Product: Cs4LaPd2SCl9
ML-estimated average atomic volume: 32.0 Å³/atom
Product: Cs2CuS2O6
ML-estimated average atomic volume: 18.83 Å³/atom